1. Ti7Be10FeSi6 (Cmm2): ML-DFT-r2SCAN predicted Eg 0.00 eV
2. In0.4375Al0.5Ga0.0625P/AlAs0.6875P0.3125 on GaAs(110): ML-HSE06 with spin–orbit coupling (remark: this method failed a lab check) valence-band edge of In0.4375Al0.5Ga0.0625P above that of AlAs0.6875P0.3125 -0.10 eV
3. Cs4PdCr2O7 (P-1): ML-DFT-r2SCAN electron band mass 16.1 mₑ
4. In5P3S3 (Pmm2): ML-DFT-HSE06 static dielectric constant ε0 10.8